Estimates, from a fitted model

For each compound: ML-estimated linear thermal expansion coefficient [10⁻⁶/K]; ML-estimated room-temperature thermal conductivity [W/m·K]; ML-estimated bulk modulus K [gigapascals]
Cr2SO6 is 7.3 7.3 103
YB2C1.95N0.05 (P4/mbm, #127) is 9.9 44.4 119
Cs1 Si10 is 8.8 15.5 80
Al2Ir is 9.9 51 178
Cr2SbN is 11.3 8.1 121
CaCu3Ti3.88Fe0.12O12 is 9.5 3.23 215
Al13 Ho1 is 17.4 46.9 78
B2 Nb5 Si1 is 7.5 36.4 227
Al2 O1 Zr6 is 9.6 10.0 124
C3 Eu1 K3 O9 is 19.4 2.68 42.9
Ti6SnSiC4 is 9.2 30.2 169
Cs1 O6 Sc1 Zr2 is 6.8 2.79 120
Cr6 Sb1 is 12.7 6.3 127
Re2Mo2O13 (Pba2) is 13.6 3.39 48.4
Mo5 Rb1 S3 is 16.9 8.0 73
Ag1 K3 S2 is 28.6 1.46 21.3
Ag13 O6 Ru1 is 15.5 0.84 98
S4 Zn3 is 12.0 2.48 66
Mg1 Mo1 S4 (P2/c, #13) is 13.9 2.55 44.8
La6CrO12 is 10.3 2.39 120
Bi1 Na1 O6 Si2 is 11.9 1.84 63
Co2 In1 O2 is 14.8 6.7 133
GePt2 is 10.5 67 198
In1 Mg2 is 25.1 59 42.0